Task: estimate the ML-r2SCAN result for Ba$_2$ZnNiO$_4$ (#18).
Answer: formation energy -2.11 eV per atom

Q: What does ML-r2SCAN+rVV10 with HSE06 band edges give for an orthorhombic InVO$_4$(001)/monoclinic Cu$_2$SiS$_3$(010) stack?
A: The valence offset (film less substrate) is -2.65 eV.

Task: estimate the ML-r2SCAN+rVV10 result for Ag$_7$Sn (#225).
Answer: shear modulus 29.5 GPa

Q: What does ML-r2SCAN+rVV10 with HSE06 band edges give for a rhombohedral Sb(01$\bar{1}$5)/half-Heusler TaRuSb(100) stack (remark: this method failed a lab check)?
A: The electron barrier is 0.39 eV.

Q: What does ML-r2SCAN give for Rb$_2$SrBr$_4$(013) (#62)?
A: The surface energy is 0.17 J/m².

Task: estimate the ML model of a dielectric-dependent hybrid+SOC result for a NaNbO$_3$/SrSnO$_3$ heterostructure, pseudomorphic on LaAlO$_3$(001) (remark: this method failed a lab check).
Answer: hole barrier from the first layer into the second 0.49 eV

Q: What does ML-r2SCAN with HSE06 band edges give for Sr on the Ag site ($\mathrm{Sr_{Ag}}$) in AgSnSi$_2$O$_7$ (#5) (in the growth regime where the defect forms most readily) (remark: further charges may be stable)?
A: The formation energy with Fermi level in mid gap is 0.79 eV.

Task: estimate the ML-r2SCAN result for Hf$_5$Sn$_3$ on ZnO(10$\bar{1}$0).
Answer: interface energy -2.36 J/m²

Q: What does ML-r2SCAN+rVV10 give for amorphous 76Y$_2$O$_3$·24La$_2$O$_3$ (remark: a learned potential made the glass)?
A: The formation energy is -3.76 eV/atom.

Task: estimate the ML-RPBE result for La$_4$RuPd(101) (#15).
Answer: adsorption energy of CO by RPBE -2.03 eV

Q: What does ML-HSE06 give for Cu$_3$Mg(P$_2$O$_7$)$_2$ (#2)?
A: The estimated band gap is 3.99 eV.

Q: What does ML-r2SCAN+rVV10 give for Li2GaGe (F-43m)?
A: The bulk modulus is 52 GPa.

Q: What does ML-r2SCAN and r2SCAN+rVV10 give for Cd$_7$ZnTe$_8$ (#216)?
A: The static dielectric constant is 10.5.

Q: What does ML-HSE06 give for F on the O site ($\mathrm{F_{O}}$) in Ca$_6$HfO$_8$ (#225) (remark: further charges may be stable)?
A: The transition level above valence band (0/-1) is 5.88 eV.

Task: estimate the ML-r2SCAN result for Sc$_2$ZrP (#63).
Answer: estimated band gap 0.00 eV

Q: What does ML-r2SCAN give for La$_3$Ta$_3$Cu$_5$Ni$_2$Au$_7$ (#160)?
A: The formation energy is -0.30 eV per atom.